1. TiRuCa₂O₆ (space group No. 36), absolute temperature 300 K: ML-r²SCAN lattice thermal diffusivity 1.76 mm²/s
2. Cu₃C₂O₈Ag₂ (space group No. 14), absolute temperature 300 K: ML-r²SCAN lattice thermal diffusivity 0.49 mm²/s
3. SnLaO₂N (space group No. 62), absolute temperature 300 K: ML-r²SCAN lattice thermal diffusivity 2.14 mm²/s
4. Hg₇ZnMn₈Te₁₆ (space group No. 115), absolute temperature 300 K: ML-r²SCAN+rVV10 lattice thermal diffusivity 0.57 mm²/s
5. Al₂BaGeS₆ (space group No. 1), absolute temperature 300 K: ML-r²SCAN lattice thermal diffusivity 0.67 mm²/s
6. BaP4O11 (space group P21/c), at 300 K: ML-r²SCAN lattice thermal diffusivity 0.58 mm²/s
7. MnSiSe₃ (space group No. 12), absolute temperature 300 K: ML-r²SCAN lattice thermal diffusivity 1.71 mm²/s
8. BiInNi₂Hf₂ (space group No. 122), absolute temperature 300 K: ML-r²SCAN lattice thermal diffusivity 5.0 mm²/s
9. Cr₂ZrO₈ (space group No. 147), absolute temperature 300 K: ML-r²SCAN+U+rVV10 lattice thermal diffusivity 0.75 mm²/s
10. Sr₂ZnO₆S (space group No. 8), absolute temperature 300 K: ML-r²SCAN lattice thermal diffusivity 0.80 mm²/s
11. PtBaTeO₆ (space group No. 102), absolute temperature 300 K: ML-r²SCAN lattice thermal diffusivity 2.47 mm²/s
12. sodium orthogermanate (Na₄GeO₄) (space group No. 2), absolute temperature 300 K: ML-r²SCAN lattice thermal diffusivity 1.27 mm²/s